Estimated by a model fitted to DFT

{"compound": "alpha-Al2O3", "space_group": "R-3c", "system": "one Sn atom in place of a host Al atom paired with substitutional Be on the Al site at nearest-neighbour distance", "method": "ML-predicted HSE06", "binding energy (positive if they attract) (Fermi level at the conduction band's bottom) [eV]": -0.11}
{"compound": "monoclinic HfO2", "system": "interstitial N atom adjacent to Ba occupying one Hf site", "method": "surrogate HSE06", "binding energy of the pair in charge state -3 [eV]": 0.1}
{"compound": "wurtzite GaN", "system": "C on the Ga sublattice paired with a single La atom replacing Ga at nearest-neighbour distance", "method": "ML-predicted HSE06", "equilibrium binding energy at the conduction band's bottom [eV]": 1.04}